Cu2CdSiSe2O2 (I4mm) | ML-r²SCAN | F_vib including zero-point energy at 298 K -6 meV/atom
MgZnW2N4 (P-3m1, no. 164) | ML-r²SCAN + SOC | electronic band gap at the r2SCAN+SOC level 0.7 eV
Zr11Mn2Ga14Rh6 (P-6, no. 174) | ML-r²SCAN | R(450 nm) 51 %
Sc2PtGa3 (Fmmm, no. 69) | ML-r²SCAN | solar absorptance of an opaque sample 45 %